| crystal | space group | case | functional | remark | result |
|---|---|---|---|---|---|
| Mn$_2$FeSn intermetallic | F-43m | - | ML-r²SCAN | - | intraband plasma frequency 3.3 eV |
| a-SiO$_2$-Al$_2$O$_3$-TiO$_2$ (molar ratio 70.5:15.6:13.9) | - | - | an ML model of a learned potential | - | density 2.4 g cm⁻³ |
| Sc$_4$CS$_3$ | P2/c | - | ML-r²SCAN | - | bulk elastic modulus 112 GPa |
| rubidium lutetium bismuth oxide (Rb$_4$Lu$_3$BiO$_8$) | P6$_3$/mmc | - | ML-HSE06 | - | ΔH$_f$ -2.4 eV/atom |
| cubic RbMnF$_3$ (100) grown on trigonal Li$_2$ZrF$_6$ (10-10) | - | - | ML-r2SCAN+rVV10 | this method failed a lab check | work of separation 0.8 J/m2 |
| film of TaCr$_2$ on AlGaN$_2$ (10-10) | - | - | ML-r²SCAN | - | interfacial energy 1.6 J/m2 |
| hafnium tungsten nitride (Hf$_3$WN$_6$) | Ia-3 | (111)-oriented surface | ML-r²SCAN | - | ionisation energy 5.4 eV |
| titanium gallium aluminum sulfide (Ti$_4$GaAlS$_2$) | P-6m2 | (10-10)-oriented surface | ML-RPBE | - | OH adsorption energy (RPBE) -1.4 eV |
| orthorhombic Y$_3$TaO$_7$ (010)/orthorhombic MgSiN$_2$ (010) heterostructure | - | - | ML-r2SCAN+rVV10 with HSE06 band edges | - | E$_v$(Y$_3$TaO$_7$) - E$_v$(MgSiN$_2$) -0.2 eV |
| samarium nickel aluminum carbide (SmNiAlC) | I4$_1$22 | - | ML-r²SCAN | 4f levels left out | predicted electronic band gap 0.0 eV |
| potassium silver lutetium fluoride (K$_2$AgLuF$_6$) | I4/m | - | ML-r²SCAN | - | r2SCAN-calculated ε$_{inf}$ 2.2 |
| AlAs/InGaAs (37.5% In) on InAs(001) | - | - | ML-HSE06 + SOC | this method failed a lab check | E$_c$(In$_{0.375}$Ga$_{0.625}$As) - E$_c$(AlAs) -0.7 eV |
| film of Ni$_3$Sn$_4$ on α-Ga$_2$O$_3$ (11-20) | - | - | ML-r²SCAN | - | interfacial energy 1.2 J/m2 |
| LaAl$_{0.25}$In$_{0.75}$O$_3$/K$_{0.5}$Ag$_{0.5}$TaO$_3$ on Ba$_{0.5}$Sr$_{0.5}$TiO$_3$(001) | - | - | an ML model of a dielectric-dependent hybrid + SOC | this method failed a lab check | E$_c$(K$_{0.5}$Ag$_{0.5}$TaO$_3$) - E$_c$(LaAl$_{0.25}$In$_{0.75}$O$_3$) -1.8 eV |
| Ca2ZnMoO6 | P21/c | (10-2) surface | ML-r²SCAN | - | ionisation energy 5.7 eV |
| SrZn$_2$Ag$_2$PbF$_{12}$ | P-1 | - | ML-r²SCAN | without LO-TO splitting | highest-frequency Γ mode without LO–TO splitting 470 cm⁻¹ |
| manganese thallium niobium oxide (MnTl$_2$NbO$_8$) | Cmmm | - | ML-r2SCAN+U | - | predicted electronic band gap 0.0 eV |
| sodium calcium actinium sulfide (NaCa$_2$AcS$_4$) | P2/m | neutral Ca monovacancy (V$_\text{Ca}$), Ca-rich conditions | ML-r2SCAN+rVV10 | - | formation enthalpy 7.8 eV |
| YNbO4 | C2/c | Ti on Nb's site | ML-HSE06 | further charges may be stable | acceptor ionization energy (0/-) 0.9 eV |
| CdSiAs$_2$ | I-42d | Al dopant on a Si site (Al$_\text{Si}$) | ML-HSE06 | further charges may be stable | acceptor ionization energy (0/-) 0.0 eV |
| RbYS4 | P4/nbm | - | ML-r2SCAN+rVV10 | - | hole eff. mass 0.5 m₀ |
| Ra2InTaO6 | Fm-3m | - | ML-r²SCAN | - | CBM effective mass 1.5 m₀ |
| MnCdCuSnCl$_{12}$ | P-1 | - | ML-r²SCAN | - | CBM effective mass 7 m₀ |
| Fe13Ga3 | Amm2 | neutral Fe vacancy, Fe-rich | ML-r²SCAN | - | formation enthalpy 1.1 eV |